Surrogate-model predictions

According to estimated r2SCAN+rVV10, Fdd2 PdF4(100) on P42/mnm GeO2(100) has a work of separation of 0.45 J/m².
According to estimated r2SCAN+rVV10, Cu₃Au(111) in contact with litharge-type tin monoxide (001) (remark: this method failed a lab check: a work of adhesion's change between two substrates) has a work of separation of 1.21 J/m².
According to estimated r2SCAN+rVV10, iridium(111) in contact with CrB-type yttrium monosilicide (111) (remark: this method has passed no lab check, and failed one on pairs that react) has a work of separation of 3.98 J/m².
At the estimated r2SCAN+rVV10 level, hafnium(101̄1) [P6₃/mmc] grown on LuMg(110) [Pm3̄m] shows a work of separation of 2.92 J/m².
According to estimated r2SCAN+rVV10, tantalum nitride (101̄1) [P6̄2m] grown on sodium(110) [Im3̄m] has a work of separation of 1.28 J/m².
According to estimated r2SCAN+rVV10, magnesium indium sulfide (100) [Fd3̄m] grown on silver(III) oxide (010) [Fdd2] has a work of separation of 2.15 J/m².
According to estimated r2SCAN+rVV10, lanthanum(111) in contact with Pd-terminated delafossite-type PdCoO₂(0001) (remark: this method has passed no lab check, and failed one on pairs that react) has a work of separation of 4.56 J/m².
At the estimated r2SCAN+rVV10 level, Ti₂GaN(0001) [P6₃/mmc] grown on hafnium oxide (110) [Pca2₁] (remark: this method failed a lab check: work of separation) shows a work of separation of 2.86 J/m².